ML estimates for known or invented materials.

With ML-r2SCAN+U, we obtain for orthorhombic ScVO$_{2}$Cl$_{2}$ (space group Pmm2, No. 25) (evaluated at temperature T = 300 K) a lattice thermal diffusivity of 4.6 mm²/s. Calculations on RbLiO2 (space group Pnma) (at 300 K) with ML-r2SCAN meta-GGA yield a lattice thermal diffusivity of 0.83 mm²/s. Calculations on trigonal BaWTiO$_{6}$ (space group P$\bar{3}$1c, No. 163) (evaluated at temperature T = 300 K) with ML-r2SCAN+U yield a lattice thermal diffusivity of 1.11 mm²/s. With ML-r2SCAN meta-GGA, we obtain for ZnMgSiO4 (space group Pnma) (at 300 K) a lattice thermal diffusivity of 1.79 mm²/s.